Estimates from a network trained on simulations for known or invented materials (not simulated directly):

When monoclinic Cs$_2$RbCuWSeS$_4$ [P2$_1$/m] (at T = 300 K) is calculated with ML-r2SCAN+rVV10, the lattice thermal conductivity κ$_{pure}$ of isotopically pure material is 0.38 W/mK.

When orthorhombic Ca$_2$GeAs$_2$ [Cmc2$_1$] (at T = 300 K) is calculated with ML-r2SCAN+rVV10, the lattice thermal conductivity κ$_{pure}$ of isotopically pure material is 2.68 W/mK.

When BeZn2Se3 [Cc] (at 300 K) is calculated with ML-r2SCAN+rVV10, the lattice thermal conductivity κ$_{pure}$ of isotopically pure material is 15.7 W/mK.

We ran ML-r2SCAN+rVV10 on triclinic Al$_6$Cd$_6$Hg$_8$Te$_{23}$ [P1] and found that its direction-averaged phonon thermal conductivity of the isotopically pure crystal at 300 K from the Boltzmann transport equation with r2SCAN is 0.63 W/mK.

When tetragonal CuGaSi$_2$As$_4$ [I-42m] (temperature: 300) is calculated with ML-DFT (r2SCAN), the direction-averaged phonon thermal conductivity of the isotopically pure crystal at 300 K from the Boltzmann transport equation with r2SCAN is 30.9 W/mK.

When monoclinic AlZn$_3$Ga$_2$Sb$_2$AsSe$_3$ [Cm] (at T = 300 K) is calculated with ML-r2SCAN+rVV10, the lattice thermal conductivity κ$_{pure}$ of isotopically pure material is 9.7 W/mK.

We ran ML-DFT (r2SCAN) on tetragonal cadmium thioaluminate [I-4] and found that its direction-averaged phonon thermal conductivity of the isotopically pure crystal at 300 K from the Boltzmann transport equation with r2SCAN is 7.2 W/mK.

When orthorhombic Nd$_3$InTe$_6$ [Cmc2$_1$] is calculated with ML-r2SCAN+rVV10, the direction-averaged phonon thermal conductivity of the isotopically pure crystal at 300 K from the Boltzmann transport equation with r2SCAN is 1.56 W/mK.

We ran ML-DFT (r2SCAN) on monoclinic NaNdO$_2$ [Cc] and found that its direction-averaged phonon thermal conductivity of the isotopically pure crystal at 300 K from the Boltzmann transport equation with r2SCAN is 3.6 W/mK.

We ran ML-DFT (r2SCAN) on rhombohedral Sr$_2$Y$_3$In$_3$Te$_8$ [R-3m] (temperature: 300) and found that its direction-averaged phonon thermal conductivity of the isotopically pure crystal at 300 K from the Boltzmann transport equation with r2SCAN is 1.16 W/mK.

We ran ML-DFT (r2SCAN) on triclinic LiCuU$_2$O$_2$Se$_2$ [P-1] and found that its direction-averaged phonon thermal conductivity of the isotopically pure crystal at 300 K from the Boltzmann transport equation with r2SCAN is 1.99 W/mK.

When tetragonal iron(II) selenide [P4/nmm] (at T = 300 K) is calculated with ML-r2SCAN+rVV10, the lattice thermal conductivity κ$_{pure}$ of isotopically pure material is 7.0 W/mK.

We ran ML-DFT (r2SCAN) on cubic magnesium selenide [Pa-3] (temperature: 300) and found that its direction-averaged phonon thermal conductivity of the isotopically pure crystal at 300 K from the Boltzmann transport equation with r2SCAN is 4.9 W/mK.

When Dy1 Fe3 S6 [Fm$\bar{3}$m] (at 300 K) is calculated with ML-DFT (r2SCAN), the lattice thermal conductivity κ$_{pure}$ of isotopically pure material is 2.29 W/mK.

We ran ML-DFT (r2SCAN) on orthorhombic scandium arsenate [Cmcm] and found that its direction-averaged phonon thermal conductivity of the isotopically pure crystal at 300 K from the Boltzmann transport equation with r2SCAN is 10.9 W/mK.

When orthorhombic Zr$_2$TiBe$_2$Zn$_4$O$_{12}$ [Ccc2] is calculated with ML-DFT (r2SCAN), the direction-averaged phonon thermal conductivity of the isotopically pure crystal at 300 K from the Boltzmann transport equation with r2SCAN is 5.3 W/mK.